Properties predicted by machine learning for real and hypothetical materials.

ML-r²SCAN+rVV10 run on K3IBrCl(01-1) (space group P-1) finished: VBM depth below vacuum = 5.86 eV
ML-DFT (r2SCAN) run on NaAl2PN4(010) (space group Pmn2_1) finished: VBM depth below vacuum = 4.08 eV